According to ML-r2SCAN, the gallium–sodium anti-site defect pair in Na2GaBO4 in P4_2 (charge: 0) has a formation energy of a close antisite pair of 2.45 eV.
According to an ML model of the study of adsorption in HSE06+D4 (starting from r²SCAN+rVV10's structures), InRu2Os(001) in Cmcm has a ΔE_O* (HSE06+D4) of -0.05 eV.
According to ML-HSE06 + spin-orbit coupling, In0.125Ga0.875Sb/Al0.375Ga0.625As0.25Sb0.75 on InP(001) (remark: this method failed a lab check) has an E_v(In0.125Ga0.875Sb) - E_v(Al0.375Ga0.625As0.25Sb0.75) of 0.43 eV.
According to an ML model of a dielectric-dependent hybrid + spin-orbit coupling, the interface of β-AlGaO3 with β-Ga2O3, strained to β-Al0.75In0.5Ga0.75O3 (001) (remark: this method failed a lab check) has an E_v(β-AlGaO3) - E_v(β-Ga2O3) of -0.09 eV.